Note: every value here is a machine-learned estimate of the named method's result; none was calculated or measured. Some random noise has been added.

For the neutral-state binding energy of an empty Ga lattice site and the Au-on-Ga substitution side by side in In0.5Ga0.5As, with In and Ga in alternate (001) planes (the real alloy is mostly random), ML-estimated HSE06 yields 0.21 eV.
ML-estimated HSE06 predicts the binding energy (cost of moving the two defects far apart, all species neutral) for GaAs (F-43m) containing an extra O atom between lattice sites and substitutional Sb on the Ga site as nearest neighbours to be 1.21 eV.
The binding energy (drop in energy from two distant neutral defects to one neutral pair) for the Al_i defect adjacent to the Ti-on-Ga substitution in Ga2O3 (C2/m), according to ML-estimated HSE06, is about -0.7 eV.
The predicted binding energy (cost of moving the two defects far apart, all species neutral) for P occupying one O site and La substituting for Be on neighbouring sites in BeO, using ML-estimated HSE06, is 5.3 eV.
Note that the ML-estimated HSE06 defect-pair binding energy for W substituting for Ge and one Pt atom in an interstitial position on neighbouring sites in GeO2 (P3121) (remark: all defects neutral) is 4.15 eV.
Checked the ML-estimated HSE06 pair binding energy (neutral charge states, negative if unbound) for C on the Sn sublattice in the first coordination shell of a single Se atom replacing O in SnO2 (P42/mnm) and got about 2.2 eV.
For substitutional Bi on the O site as a nearest neighbour of an extra Co atom between lattice sites in polar orthorhombic HfO2 (remark: all defects neutral), ML-estimated HSE06 gives the defect-defect binding energy as about 2.68 eV.
Going by ML-estimated HSE06, the defect-pair binding energy for La2O3 (P-3m1) containing the S_i defect and Cl at an interstitial site as nearest neighbours (remark: all defects neutral) should be about 0.7 eV.
The ML-estimated HSE06 value of the neutral binding energy (referenced to the two isolated neutral defects, positive if pairing is favoured) for substitutional Mo on the La site directly beside one B atom in an interstitial position in LaAlO3 (R-3c) is about 3.75 eV.
Note that the ML-estimated HSE06 pair binding energy (energy of the isolated neutral defects minus that of the neutral pair) for the nearest-neighbour configuration of the F_S substitutional defect and an extra B atom on the monolayer in monolayer MoS2 is 3.3 eV.
ML-estimated HSE06 puts the neutral-pair binding energy (positive when the pair is more stable than its separate neutral parts) for an interstitial Cr atom trapped at a vacancy on the O sublattice in Ga2O3 at 1.57 eV.
Going by ML-estimated HSE06, the defect-pair binding energy (all species neutral, positive for attraction) for a single Mn adatom in the first coordination shell of an adsorbed Ti atom in monolayer WSe2 should be 3.3 eV.
ML-estimated HSE06 | C occupying one W site adjacent to the Ga-on-W substitution in monolayer WSe2 | neutral-pair binding energy | about 1.32 eV
The complex binding energy (sum of the two neutral formation energies minus that of the neutral pair) obtained with ML-estimated HSE06 for one Cu atom in an interstitial position and the S_O substitutional defect in adjacent positions in the rock-salt MgO lattice is 0.5 eV.
What does ML-estimated HSE06 give for the binding energy of In at a site normally held by Ga and Se occupying one Sb site on neighbouring sites in GaSb (F-43m) (remark: all defects neutral)? about 0.6 eV.
Based on ML-estimated HSE06, the association energy (energy released on pairing, with all species neutral) for the H_S substitutional defect as a nearest neighbour of an interstitial Pt atom in zinc-blende ZnS is estimated at 3.61 eV.
The defect-defect binding energy for the defect formed when a single As vacancy captures the Zr_i defect in BAs (F-43m) (remark: all defects neutral), according to ML-estimated HSE06, is 4.49 eV.
